Estimated by a model fitted to DFT

{"compound": "monoclinic HfO2", "space_group": "P21/c", "system": "Lu on Hf's site next to interstitial Mn", "method": "ML-HSE06", "remark": "shallow levels aren't counted", "transition level above valence band (+4/+3) [eV]": 0.89}